Surrogate-model predictions

surrogate r2SCAN+rVV10 predicts that a film of cubic GeTe(111) on tetragonal CdAs₂(100) has a work of interfacial separation of 0.57 J/m2.
surrogate r2SCAN+rVV10 gives a film of cubic Ir(111) on hexagonal BaAg₅(101̄0) a work of interfacial separation of 2.65 J/m2.
surrogate r2SCAN+rVV10 gives a film of tetragonal V₃B₂(100) on bcc Na(100) a work of interfacial separation of 1.55 J/m2.
surrogate r2SCAN+rVV10 gives a film of half-Heusler LiAlGe(110) on rock-salt NaI(100) a work of interfacial separation of 0.27 J/m2.
surrogate r2SCAN+rVV10 predicts that a film of α-Po(100) on cubic HfRu(100) has a work of interfacial separation of 2.76 J/m2.
surrogate r2SCAN+rVV10 gives a film of hexagonal Ti(101̄0) on monoclinic SrGa₄O₇(100) (remark: this method failed a lab check: work of separation) a work of interfacial separation of 3.8 J/m2.
surrogate r2SCAN+rVV10 predicts that a film of cubic VN(100) on hexagonal LaGa₂(101̄2) has a work of interfacial separation of 1.47 J/m2.
surrogate r2SCAN+rVV10 predicts that Al(001) on LiNbO3(11−20) (lithium niobate structure) (remark: this method failed a lab check: a work of adhesion's change between two substrates) has a work of separation (WoS) of 1.2 J/m2.
surrogate r2SCAN+rVV10 predicts that P-3m1 PdTe2(0001) on Pbam Ru5Si3(010) has a work of interfacial separation of 1.86 J/m2.
surrogate r2SCAN+rVV10 gives Pm-3m TiTc(110) on C2/m In2Ge2O7(110) (remark: this method failed a lab check: work of separation) a work of interfacial separation of 2.78 J/m2.
surrogate r2SCAN+rVV10 predicts that a film of L12 ThRh₃(111) on rhombohedral Bi₂Te₂Se(0001) (remark: this method failed a lab check: work of separation) has a work of interfacial separation of 1.62 J/m2.
surrogate r2SCAN+rVV10 predicts that the GaN(112̄0) (wurtzite type)/W(110) interface (remark: this method failed its lab check) has a work of separation (WoS) of 3.13 J/m2.
surrogate r2SCAN+rVV10 predicts that the C(0001) (graphite structure)/Rh(111) interface (remark: this method failed its lab check) has a work of separation (WoS) of 0.83 J/m2.
surrogate r2SCAN+rVV10 predicts that a film of B2 VTc(100) on hexagonal LaGa₂(0001) has a work of interfacial separation of 4.18 J/m2.
surrogate r2SCAN+rVV10 predicts that a film of tetragonal ZrAl₃(001) on tetragonal ZnSnAs₂(110) (remark: this method failed a lab check: work of separation) has a work of interfacial separation of 1.45 J/m2.
surrogate r2SCAN+rVV10 predicts that R-3m Bi(0001) on Cmc21 Bi2GeO5(100) (remark: this method failed a lab check: work of separation) has a work of interfacial separation of 0.25 J/m2.
surrogate r2SCAN+rVV10 predicts that Fm-3m LaH2(111) on Fd-3m Si(111) (remark: this method failed a lab check: work of separation) has a work of interfacial separation of 2.84 J/m2.
surrogate r2SCAN+rVV10 gives P-3m1 Sc2C(01-11) on Fm-3m BaSe(100) (remark: this method failed a lab check: work of separation) a work of interfacial separation of 0.66 J/m2.
surrogate r2SCAN+rVV10 predicts that Fm-3m Fe3Si(110) on Pm-3m YZn(110) has a work of interfacial separation of 2.91 J/m2.
surrogate r2SCAN+rVV10 predicts that a film of hexagonal LaZn₅(101̄0) on tetragonal Nb₅Se₄(100) has a work of interfacial separation of 1.07 J/m2.
surrogate r2SCAN+rVV10 predicts that a film of WC-type ZrTe(101̄0) on tetragonal Sr₂ZnN₂(001) (remark: this method failed a lab check: work of separation) has a work of interfacial separation of 0.66 J/m2.
surrogate r2SCAN+rVV10 gives a film of bcc W(110) on monoclinic Pd₇Se₂(101̄) a work of interfacial separation of 4.32 J/m2.
surrogate r2SCAN+rVV10 predicts that a film of antifluorite Rh₂P(111) on orthorhombic HfSi(001) has a work of interfacial separation of 3.93 J/m2.
surrogate r2SCAN+rVV10 predicts that the InTaO₄(1̄11) (wolframite type)/Cr(110) interface (remark: this method failed a lab check: a work of adhesion's change between two substrates) has a work of separation (WoS) of 2.37 J/m2.
surrogate r2SCAN+rVV10 gives P4132 Ta3Al2C(100) on Fm-3m SrSe(100) (remark: this method failed a lab check: work of separation) a work of interfacial separation of 1.07 J/m2.
surrogate r2SCAN+rVV10 predicts that a film of orthorhombic Pt₂Ge₃(001) on trigonal MgI₂(0001) (remark: this method failed a lab check: work of separation) has a work of interfacial separation of 0.26 J/m2.
surrogate r2SCAN+rVV10 gives a film of cubic InP(100) on orthorhombic RbO(001) a work of interfacial separation of 0.34 J/m2.
surrogate r2SCAN+rVV10 gives a film of orthorhombic InBr(010) on orthorhombic BiF₃(010) a work of interfacial separation of 0.28 J/m2.
surrogate r2SCAN+rVV10 gives a film of cubic YB₁₂(100) on cubic C(110) (remark: this method failed a lab check: work of separation) a work of interfacial separation of 5.41 J/m2.
surrogate r2SCAN+rVV10 gives a film of orthorhombic PtSi(100) on NiAs-type RhTe(101̄1) a work of interfacial separation of 2.45 J/m2.
surrogate r2SCAN+rVV10 predicts that a film of hexagonal AuSn(101̄0) on hexagonal LaSeF(101̄0) (remark: this method failed a lab check: work of separation) has a work of interfacial separation of 0.38 J/m2.
surrogate r2SCAN+rVV10 gives a film of hexagonal Ru(101̄0) on orthorhombic RuAs₂(001) (remark: this method failed a lab check: work of separation) a work of interfacial separation of 3.64 J/m2.